Surrogate-model predictions

Crystal; Symmetry; Case; Theory; Remark; Result
cubic ZnTe; -; nearest-neighbor pair of a Si atom occupying a Te site and Al in place of one Zn atom; surrogate HSE06; shallow levels aren't counted; E(+1/-1) − E_VBM 0.28 eV
bulk hexagonal BN; -; Hf-on-B substitution as a nearest neighbour of a vacancy on the N sublattice; estimated HSE06; shallow levels aren't counted; energy of the +1/0 transition above the valence band top 2.53 eV
beta-Ga2O3; -; Ti on the Ga site paired with an extra, interstitial Be atom; ML-estimated HSE06; -; stabilization energy of the pair in Ti_Ga(+1) + Be_i(+2) → Ti_Ga–Be_i(+3) -0.76 eV
GaSb; -; 0 state of vacancy-assisted Nb on Ga sites (with V_Ga), zinc-blende; estimated r2SCAN; -; hopping barrier for long-range diffusion 1.77 eV
alpha-quartz SiO2; P3221; substitutional P on the Si site next to one Na atom in place of a host Si atom; surrogate HSE06; -; energy gain upon Na_Si(+1) + P_Si(+1) → Na_Si–P_Si(+2) 0.31 eV
ZnO; P63mc; vacancy-mediated Se_O (V_O partner), q = 0, wurtzite; estimated r2SCAN; -; migration enthalpy 2.71 eV
HfO2; Pca21; Te(O) diffusing via V(O), q = 0, polar orthorhombic; ML-r2SCAN; -; rate-limiting migration barrier 3.25 eV
3C-SiC; -; Fe_C bound to a nearest-neighbour C vacancy [-1]; surrogate r2SCAN; -; kinetic barrier to long-range diffusion 4.26 eV
α-Al2O3; -; nearest-neighbour pair of Ge occupying one Al site and the Li_i defect; estimated HSE06; shallow levels aren't counted; transition level below conduction band (0/-1) 1.01 eV
cuprite Cu2O; Pn-3m; interstitial vanadium diffusion, net charge 0; ML-HSE06; -; migration barrier 0.69 eV
w-AlN; -; Zr in place of one Al atom beside an Ag atom occupying an Al site; ML-HSE06; -; charge-conserving binding energy for Ag_Al(0) + Zr_Al(+1) → Ag_Al–Zr_Al(+1) 0.3 eV
diamond-cubic Ge; Fd-3m; one Ti atom in place of a host Ge atom adjacent to N occupying one Ge site; estimated HSE06; -; energy gain upon N_Ge(-1) + Ti_Ge(0) → N_Ge–Ti_Ge(-1) 1.01 eV
wurtzite GaN; -; Mn substituting for Ga directly beside the Te-on-N substitution; surrogate HSE06; -; binding energy of the complex formed via Mn_Ga(+1) + Te_N(+1) → Mn_Ga–Te_N(+2) 0.62 eV
Y2O3; -; W_Y–V_Y pair carrying total charge -2, bixbyite; ML-estimated r2SCAN; -; rate-limiting migration barrier 3.16 eV
tetragonal SrTiO3; I4/mcm; In occupying one Ti site as a nearest neighbour of Na at a site normally held by Sr; ML-predicted HSE06; -; complex binding energy for total charge -2 -0.17 eV
A-type La2O3; -; Nb_La-O_i complex; ML-HSE06; shallow levels aren't counted; transition level for -1/-2 relative to the VBM 4.18 eV
CuAu-type InGaAs2; -; In monovacancy as a nearest neighbour of Mg occupying one Ga site, an ordered alloy; surrogate HSE06; -; pair binding energy (Mg_Ga(-1) + v_In(0) + h⁺ → Mg_Ga–v_In(0)) 0.95 eV
monoclinic ZrO2; P21/c; S at a site normally held by O as a nearest neighbour of Sc at a site normally held by Zr; estimated HSE06; -; binding energy when E_F lies at the conduction band's bottom 0.23 eV
InGaZnO4; P2/m; Te occupying one O site adjacent to a single Al atom replacing Ga, an ordered alloy; ML-predicted HSE06; -; binding energy (positive if they attract) (Al_Ga(0) + Te_O(0) → Al_Ga–Te_O(0)) 0.04 eV
GeO2; P42/mnm; I migration by the interstitial mechanism, rutile, charge +1; ML-predicted r2SCAN; -; hopping barrier for long-range diffusion 0.79 eV
anatase TiO2; -; complex of a Sr atom occupying a Ti site and a V_O vacancy; surrogate HSE06; -; binding energy for all-neutral constituents 5.31 eV
bulk 2H-WSe2; -; -2 state of Si atom at an interstitial site; ML-estimated r2SCAN; -; kinetic barrier to long-range diffusion 1.26 eV
cubic GaP; -; Mg on Ga's site next to Si on P's site; ML-predicted HSE06; -; binding energy with pair and constituents neutral 0.1 eV
cubic diamond (C); -; P on C's site next to interstitial H; estimated HSE06; -; defect-pair binding energy for P_C(+1) + H_i(-1) → P_C–H_i(0) 1.49 eV